Predictions of a model fitted to DFT for real and hypothetical materials (not first-principles results):

With ML-r2SCAN+rVV10, we obtain for the orthorhombic YSi(001)/orthorhombic HfSi₂(010) interface a contact potential difference (CPD) of -1.50 eV. With ML-r2SCAN, we obtain for Lu3CuO5 (Pm) a logarithmic volume derivative of the magnetic moment of 0.12.